Estimated by a model fitted to DFT

ML-predicted HSE06 gives In on Zr's site next to N on O's site in monoclinic ZrO2 (P21/c) an E_bind (neutral defects, positive if bound) of 1.95 eV.
ML-estimated HSE06 gives Hf on Zn's site next to Sn on Zn's site in wurtzite ZnO (P63mc) an E_bind (E_F = E_v + E_g/2, positive if bound) of -1.64 eV.
ML-HSE06 predicts that the Y–Fe complex (Y_Hf–Fe_i) in baddeleyite-type hafnium oxide has an E_bind ((Y_Hf-Fe_i)⁺¹ from Y_Hf⁻¹ + Fe_i⁺², positive if bound) of 0.7 eV.
ML-HSE06 gives the As–Cl complex (As_N–Cl_N) in wurtzite gallium nitride an E_bind ((As_N-Cl_N)⁺² from As_N⁰ + Cl_N⁺², positive if bound) of 0.03 eV.